Estimated by a model fitted to DFT

Crystal & Case & Functional & Eb for Fermi energy at the conduction band edge (positive if bound) [eV] \\
\hline
theta-alumina & H–Sr defect pair (H_i–Sr_Al) & ML-predicted HSE06 & -0.27 \\